P63mc InN(0001)A on P-3m1 MgCl2(0001) by ML-r2SCAN+rVV10 with HSE06 band edges → valence offset (film less substrate) 2.58 eV
Bi(NO3)(SeO3) (C2/c, #15) by ML-r2SCAN+rVV10 → predicted band gap 3.37 eV
β-AlGaO3/β-Ga2O3 heterojunction on β-Al1.5In0.5O3(010) by an ML model of a dielectric-dependent hybrid with spin–orbit coupling (remark: this method failed a lab check) → electron barrier from the first layer into the second -1.10 eV
nickel barium telluride Ni2BaTe3 (P21, #4), (101) surface by ML-RPBE → adsorption energy of N by RPBE 1.68 eV
intermetallic BaPdAl4 (Pmma, #51) by ML-r2SCAN meta-GGA → formation energy -0.49 eV/atom
Ir2Al (Pnma), Al and Ir on each other's sites, charge: 0 by ML-r2SCAN meta-GGA → energy to exchange two nearby atoms 1.38 eV
P63/mmc GaS(0001) on Pnma CaH2(001) by ML-r2SCAN+rVV10 (remark: this method failed a lab check) → work of separation 0.27 J/m²
rubidium lutetium cadmium telluride RbLuCdTe3 (Cmcm, #63) by ML-r2SCAN and r2SCAN+rVV10 → electronic permittivity 6.26
hexagonal BaAgSb(10-10)/orthorhombic AlGaN2(010) [wurtzite (10-10)] junction by ML-r2SCAN+rVV10 (remark: this method failed a lab check) → work of separation 0.89 J/m²
cubic GeTe(110)/tetragonal SrTiO3(100) stack by ML-r2SCAN+rVV10 with HSE06 band edges → valence offset (film less substrate) 3.08 eV
olivine Mg2GeO4(100) surface by ML-r2SCAN+rVV10 → ionization energy 5.99 eV
CaPbGeO5 (C2/c) by ML-r2SCAN meta-GGA → formation energy -1.95 eV/atom
C7H10In3FNO12P3 (P-1, #2), V_O center by ML-HSE06 hybrid DFT (remark: further charges may be stable) → transition level above valence band (+1/0) 2.51 eV
Al29.4Pb13.2O57.4 glass by ML-r2SCAN+rVV10 (remark: a learned potential made the glass) → density 5.18 g/cm³
hafnium zinc germanide HfZnGe (P4bm, #100), (001) surface by ML-DFT (PBEsol) → work function 4.35 eV
YRh on 6H-SiC(000-1) by ML-r2SCAN with HSE06 band edges (remark: this method failed a lab check) → electron barrier 1.69 eV